Rough figures, taken from calculations and perturbed at random

crystal; space group; system; theory; trap level Et − Ev (+/0) [eV]
hafnium oxide (HfO2); Pca21; nearest-neighbor Al_Hf–V_O pair; approximate HSE06; 4.63